Surrogate-model predictions for real and hypothetical materials

double-layer CuInP$_{2}$Se$_{6}$; ML-r2SCAN+rVV10 (remark: this method failed a lab check); W$_{sep}$: 0.277 J m-2